Estimates for ideal, clean interfaces

compound & method & remark & work per unit area to separate the interface into two free surfaces [J/m²] \\
\hline
P4/mmm TiAl(001) on F-43m AlP(111)B & surrogate r2SCAN+rVV10 & this method failed a lab check: work of separation & 3.74 \\